Estimates, from a fitted model

Columns: ML-estimated heat conductivity [W/(m K)]; ML-estimated bulk modulus B [GPa]
O7ScSi2Yb is 4.91 160
KCaSb is 2.26 25
ErAsO3 is 2.62 100
SrMg(CO3)2 is 3.14 80
Zn3Bi4Se9 is 0.83 39
Zn3AuO3F3 (P63/m, No. 176) is 2.37 110
S1.12Ir0.9408Ti0.0392Cu0.9 is 3.96 140
Rb3Sr2Br7 is 0.97 17
ZnSnP0.42As1.58 is 2.70 64
YInMo is 10.7 100
Cs6Sn2Se7 is 0.61 14
CaBe2Sb2 is 7.3 57
Cd0.74Sr0.26F2 is 1.63 90
Mg0.94Mn0.06SiN2Yb0.02O0.03 is 16.0 180
Na2V8Bi4SeO29 is 1.28 72
CsCo2Te5Ru3Se3 is 2.15 40
GdRhO3 is 4.78 190
Cd0.47Mn0.53Te is 2.02 37
Zr0.05Ti0.95Se2 is 3.45 38
Cs3In2Br9 is 0.444 12
Si2H18C6Se is 2.63 9
Cu3NbS3.85Se0.15 (P-43m, No. 215) is 3.66 44
Li1.9Na0.1MnO3 (C2/m, No. 12) is 3.07 120
Ca3InSb3 is 1.32 39